Surrogate-model predictions

Q: What does ML-predicted r2SCAN give for N migration by the interstitial mechanism in HfO2 (space group P21/c) (monoclinic, charge -1)?
A: The migration energy is 2.1 eV.

Task: estimate the ML-estimated HSE06 result for interstitial vanadium diffusion in 3C-SiC (q = +2).
Answer: migration barrier 3.1 eV

Task: estimate the ML-r2SCAN result for interstitially diffusing Zn with charge 0 in ZrO2 (monoclinic).
Answer: migration enthalpy 2.18 eV